* tetragonal GeO2(110) covered by cubic Bi2Ir2O7(111): ML-r²SCAN+rVV10 interface dipole -1.81 eV
* hexagonal WS2(0001) covered by tetragonal ZrH2(101): ML-r²SCAN+rVV10 interface dipole -0.57 eV
* Fm-3m HoAs(100) on P21/m HfSe3(001): ML-r²SCAN+rVV10 interface dipole -0.92 eV
* monoclinic AlNbO4(001) covered by cubic PrN(100): ML-r²SCAN+rVV10 interface dipole -1.22 eV
* I-42d AgAlS2(101) on I4/mmm Sr2ZnN2(001): ML-r²SCAN+rVV10 interface dipole 3.00 eV
* rhombohedral Sr2NBr(0001) covered by orthorhombic CsO(011): ML-r²SCAN+rVV10 interface dipole -1.50 eV
* rhombohedral Bi2Te2S(0001) covered by cubic Co2MnSi(110): ML-r²SCAN+rVV10 interface dipole 0.45 eV
* rhombohedral InSe(0001) covered by cubic Xe(100): ML-r²SCAN+rVV10 interface dipole -0.12 eV
* cubic Na2Te(111) covered by tetragonal Sr3Ti2O7(001): ML-r²SCAN+rVV10 interface dipole -0.73 eV
* cubic GaN(100) covered by monoclinic Cu2SnS3(010): ML-r²SCAN+rVV10 interface dipole -1.76 eV
* orthorhombic LaGaO3(001) covered by tetragonal Sm2O2Te(101): ML-r²SCAN+rVV10 interface dipole -1.25 eV
* monoclinic ZrO2(110) covered by cubic ThN(100): ML-r²SCAN+rVV10 interface dipole -0.06 eV
* tetragonal BaTe3(100) covered by cubic BAs(110): ML-r²SCAN+rVV10 interface dipole 0.10 eV
* rhombohedral CaSnO3(10-14) covered by cubic Co2FeAl(100): ML-r²SCAN+rVV10 interface dipole 0.03 eV
* cubic NaBr(110) covered by rhombohedral Sb2Te2Se(0001): ML-r²SCAN+rVV10 interface dipole -0.03 eV
* Fm-3m TiC(100) on R-3m KErTe2(0001), fit 2: ML-r²SCAN+rVV10 interface dipole 2.62 eV